At the ML-r2SCAN+rVV10 level, monolayer Bi2Se3 on Mg(0001) shows an unrelaxed separation energy per unit area of 2.07 J/m^2.